Sr3AlP3 (space group P63/m) was studied in ML-r²SCAN+rVV10, where its isotope-pure κph at T = 300 K, averaged over directions (BTE, r2SCAN) equals 3.3 W m-1 K-1.
amorphous In0.35Sn0.28Ge0.23Zn0.14O1.685 was studied in ML-r²SCAN+rVV10 (remark: a learned potential made the glass), where its formation energy per atom (E_form) equals -1.74 eV atom⁻¹.
Within ML-HSE06 + spin-orbit coupling, In0.5625Ga0.4375As/AlAs0.25Sb0.75 on Al0.125Ga0.875Sb(001) (remark: this method failed a lab check) is found to have a conduction band offset Ec(second layer) − Ec(first layer) of 1.16 eV.
amorphous W0.13Sb0.26Se0.61 was studied in ML-DFT (r2SCAN) (remark: a learned potential made the glass), where its total dielectric constant (electronic + ionic) equals 20.7.
Within ML-DFT (r2SCAN), Ti6MgZn2 (space group P42/mnm) is found to have an estimated VBM–CBM gap of 0.00 eV.
Within an ML model of the study of a defect (r²SCAN, against HSE06's band edges), C replacing N in hexagonal silicon nitride (space group No. 176) (remark: further charges may be stable) is found to have a ΔHf of the defect at EF = E_VBM + Eg/2 in its most favorable growth limit of 1.45 eV.
Within ML-r²SCAN+rVV10, amorphous Ta77Hf15Zr8 oxide (remark: a learned potential made the glass) is found to have a density (d) of 7.68 g/cm^3.
Within ML-r²SCAN+rVV10, monoclinic Au2Sn3S7 (space group No. 11) is found to have a shear modulus of elasticity of 17.8 GPa.
Within ML-r²SCAN with HSE06 band edges, antisite F on the Sb sublattice in tetragonal CaMgSbF (space group No. 129) (under the most favorable growth conditions for the defect) (remark: further charges may be stable) is found to have a midgap formation energy of 1.47 eV.
Within ML-r²SCAN+rVV10, amorphous B0.42C0.54O0.04 (ρ = 2.732 g/cm³) (remark: a learned potential made the glass) is found to have a Young's modulus of 415 GPa.
the crystalline TaTi–amorphous HfO2 interface, with 4.5 O/nm² at the interface was studied in ML-DFT (r2SCAN) (remark: a learned potential made the glass; this method failed a lab check), where its EWF equals 3.74 eV.
Within ML-DFT (r2SCAN), Ag2MgCr2O8 (space group P21) is found to have a formation energy from the elements of -1.65 eV atom⁻¹.
A Tl vacancy defect in tetragonal Tl3AsSe4 (space group No. 121) was studied in ML-hybrid DFT (HSE06) (remark: further charges may be stable), where its acceptor level (-/0) above Ev equals 0.07 eV.
cuspidine-type La4Ga2O9 was studied in ML-HSE06, on the structure from r²SCAN, where its high-frequency dielectric constant equals 3.58.
Mg3ZnO4 (space group Cmmm) was studied in ML-hybrid DFT (HSE06), where its high-frequency dielectric constant equals 3.26.
Within ML-G0W0 with spin-orbit coupling, tetragonal LiGaSnTe4 (space group No. 82) is found to have an estimated VBM–CBM gap of 1.62 eV.
Within ML-r²SCAN+rVV10 with HSE06 band edges, Cu (111) on fluorite-structured CdF2 (110) is found to have an n-type barrier height of 0.92 eV.
trigonal NaNiAlH6 (space group No. 149) was studied in ML-DFT (r2SCAN), where its hole effective mass equals 1.07 m0.
CoS (space group P42/m) was studied in ML-DFT (r2SCAN) (remark: without LO-TO splitting), where its top zone-centre optical mode equals 389 cm^-1.
rhombohedral Ca3CrO6 (space group No. 148) was studied in ML-DFT (r2SCAN), where its hole effective mass equals 5.4 m0.
Within ML-r²SCAN+rVV10 with HSE06 band edges, Pt3Sn(111) on La2SiO5(−101) (X1 oxyorthosilicate structure) is found to have an n-type barrier height of 3.47 eV.
tetragonal Sr2HgSbAs (space group No. 139) was studied in ML-hybrid DFT (HSE06), where its estimated VBM–CBM gap equals 0.00 eV.
rhombohedral ordered Rb1.5K0.5FrCl3 (space group No. 167) was studied in ML-r²SCAN+rVV10, where its average electron effective mass equals 0.41 m0.
a (01-12)-oriented rhombohedral HfGeTe3 surface (space group No. 160) was studied in ML-DFT (r2SCAN), where its surface energy σ equals 0.21 J/m^2.
Within ML-DFT (r2SCAN), Ca in Cu at 500 K is found to have a grain boundary segregation free energy of -1.39 eV.
Within ML-DFT (r2SCAN), a (010)-oriented monoclinic ordered Cu2Hg0.875Cd0.125GeS4 surface (space group No. 8) is found to have an E_vac − E_VBM of 5.35 eV.
amorphous B0.41In0.33Al0.18Sn0.08O1.54 was studied in ML-r²SCAN+rVV10 (remark: a learned potential made the glass), where its Young's modulus equals 92 GPa.
amorphous Al68Ti23Si9 oxide was studied in ML-r²SCAN+rVV10 (remark: a learned potential made the glass), where its density (d) equals 3.29 g/cm^3.
MnTe6O13 (space group R-3) was studied in ML-r²SCAN+U (remark: without LO-TO splitting), where its top zone-centre optical mode equals 788 cm^-1.
Within ML-DFT (r2SCAN), rhombohedral RbIn(SeO4)2 (space group No. 148) is found to have an estimated VBM–CBM gap of 3.82 eV.
A S vacancy defect in monoclinic BaCd3S4 (space group No. 13) was studied in ML-r²SCAN with HSE06 band edges (remark: further charges may be stable), where its acceptor level (-/0) above Ev equals 2.40 eV.
Within ML-DFT (r2SCAN), a (010)-oriented monoclinic La5Rh2 surface (space group No. 15) is found to have a surface energy σ of 0.82 J/m^2.